MoFeCr3 (Cmcm) / ML-r2SCAN / Drude plasma energy ħΩ_p: 2.94 eV
monolayer MoS2 on Rh(110) / ML-r2SCAN+rVV10 / Wad (unrelaxed): 1.90 J/m2